{"compound": "ZnFeRhO4", "space_group": "Imma", "system": "neutral O vacancy, O-rich", "method": "ML-r2SCAN+U", "defect formation enthalpy ΔH_f [eV]": 3.74}
{"compound": "Sr3NbAsRh2O11", "space_group": "P4_12_12", "system": "neutral oxygen vacancy, O-rich conditions", "method": "ML-r²SCAN", "defect formation enthalpy ΔH_f [eV]": 2.77}
{"compound": "CdAg2SiO4", "space_group": "I-42m", "system": "neutral silicon vacancy, Si-rich conditions", "method": "ML-r2SCAN+rVV10", "defect formation enthalpy ΔH_f [eV]": 11.30}
{"compound": "LiEuTlGeSe4", "space_group": "P1", "system": "neutral Se vacancy, Se-rich", "method": "ML-r²SCAN", "defect formation enthalpy ΔH_f [eV]": 1.72}
{"compound": "SnSb2O7", "space_group": "P2_1/c", "system": "neutral oxygen vacancy, O-rich conditions", "method": "ML-r²SCAN", "defect formation enthalpy ΔH_f [eV]": 3.22}
{"compound": "Sn2PdFeNb2", "space_group": "I-42d", "system": "neutral palladium vacancy, Pd-rich conditions", "method": "ML-r²SCAN", "defect formation enthalpy ΔH_f [eV]": 2.91}
{"compound": "RbZnSbS4", "space_group": "I-4", "system": "neutral Rb vacancy, Rb-rich", "method": "ML-r²SCAN", "defect formation enthalpy ΔH_f [eV]": 4.32}
{"compound": "CaZn5Al7", "space_group": "Imm2", "system": "neutral Zn vacancy, Zn-rich", "method": "ML-r²SCAN", "defect formation enthalpy ΔH_f [eV]": 0.21}
{"compound": "MgBaOS", "space_group": "P2_1", "system": "neutral oxygen vacancy, O-rich conditions", "method": "ML-r²SCAN", "defect formation enthalpy ΔH_f [eV]": 6.04}
{"compound": "KNa3Au4N4", "space_group": "Pnma", "system": "neutral K vacancy, K-rich", "method": "ML-r²SCAN", "defect formation enthalpy ΔH_f [eV]": 2.34}
{"compound": "Ge2MoO7", "space_group": "Cmmm", "system": "neutral oxygen vacancy, O-rich conditions", "method": "ML-r2SCAN+rVV10", "defect formation enthalpy ΔH_f [eV]": 2.34}
{"compound": "Ba4SiAs4", "space_group": "P-43n", "system": "neutral barium vacancy, Ba-rich conditions", "method": "ML-r2SCAN+rVV10", "defect formation enthalpy ΔH_f [eV]": 4.66}
{"compound": "Zn3NiTi4", "space_group": "P4/mmm", "system": "neutral zinc vacancy, Zn-rich conditions", "method": "ML-r²SCAN", "defect formation enthalpy ΔH_f [eV]": 1.87}
{"compound": "AlGaSb2", "space_group": "I-42d", "system": "neutral Al vacancy, Al-rich", "method": "ML-r2SCAN+rVV10", "defect formation enthalpy ΔH_f [eV]": 2.71}
{"compound": "BeZnMgO3", "space_group": "C2/c", "system": "neutral beryllium vacancy, Be-rich conditions", "method": "ML-r2SCAN+U", "defect formation enthalpy ΔH_f [eV]": 8.32}
{"compound": "MgNi4In", "space_group": "F-43m", "system": "neutral Ni vacancy, Ni-rich", "method": "ML-r²SCAN", "defect formation enthalpy ΔH_f [eV]": 0.87}
{"compound": "ordered MgTe0.2Se0.8", "space_group": "I-4m2", "system": "neutral selenium vacancy, Se-rich conditions", "method": "ML-r²SCAN", "defect formation enthalpy ΔH_f [eV]": 4.52}
{"compound": "ScBiY2O6", "space_group": "R-3", "system": "neutral oxygen vacancy, O-rich conditions", "method": "ML-r²SCAN", "defect formation enthalpy ΔH_f [eV]": 5.05}
{"compound": "TiCrLa3S7", "space_group": "P6_3", "system": "neutral chromium vacancy, Cr-rich conditions", "method": "ML-r²SCAN", "defect formation enthalpy ΔH_f [eV]": 1.31}
{"compound": "Cs4ErSrBaO8", "space_group": "Amm2", "system": "neutral oxygen vacancy, O-rich conditions", "method": "ML-r²SCAN", "defect formation enthalpy ΔH_f [eV]": -0.16}
{"compound": "O5ZnSe", "space_group": "P4/mmm", "system": "neutral selenium vacancy, Se-rich conditions", "method": "ML-r²SCAN", "defect formation enthalpy ΔH_f [eV]": 4.57}
{"compound": "Re2TiNa2TeO13", "space_group": "C2/c", "system": "neutral tellurium vacancy, Te-rich conditions", "method": "ML-r²SCAN", "defect formation enthalpy ΔH_f [eV]": 8.76}
{"compound": "AlMg3C2", "space_group": "P6_3/mmc", "system": "neutral aluminum vacancy, Al-rich conditions", "method": "ML-r²SCAN", "defect formation enthalpy ΔH_f [eV]": 2.37}
{"compound": "Ba3Cu2", "space_group": "P-3m1", "system": "neutral copper vacancy, Cu-rich conditions", "method": "ML-r²SCAN", "defect formation enthalpy ΔH_f [eV]": 0.06}
{"compound": "Al8Fe5", "space_group": "I-4", "system": "neutral iron vacancy, Fe-rich conditions", "method": "ML-r²SCAN", "defect formation enthalpy ΔH_f [eV]": 0.90}
{"compound": "Zr2FeGa3", "space_group": "P63/mmc", "system": "neutral Fe vacancy, Fe-rich", "method": "ML-r²SCAN", "defect formation enthalpy ΔH_f [eV]": 1.08}
{"compound": "ordered Ba0.5Sr0.5Sb2", "space_group": "P-4", "system": "neutral strontium vacancy, Sr-rich conditions", "method": "ML-r2SCAN+rVV10", "defect formation enthalpy ΔH_f [eV]": 3.90}
{"compound": "Hf5MgN6", "space_group": "C2/m", "system": "neutral nitrogen vacancy, N-rich conditions", "method": "ML-r²SCAN", "defect formation enthalpy ΔH_f [eV]": 4.00}
{"compound": "Ni4La3", "space_group": "Cmcm", "system": "neutral nickel vacancy, Ni-rich conditions", "method": "ML-r²SCAN", "defect formation enthalpy ΔH_f [eV]": 0.49}
{"compound": "CaAg2GeO4", "space_group": "Pc", "system": "neutral oxygen vacancy, O-rich conditions", "method": "ML-HSE", "defect formation enthalpy ΔH_f [eV]": 2.87}
{"compound": "MoZr3N6", "space_group": "Cmc2_1", "system": "neutral nitrogen vacancy, N-rich conditions", "method": "ML-r²SCAN", "defect formation enthalpy ΔH_f [eV]": 2.41}
{"compound": "V2CuSrO7", "space_group": "Pnma", "system": "neutral vanadium vacancy, V-rich conditions", "method": "ML-r²SCAN", "defect formation enthalpy ΔH_f [eV]": 11.44}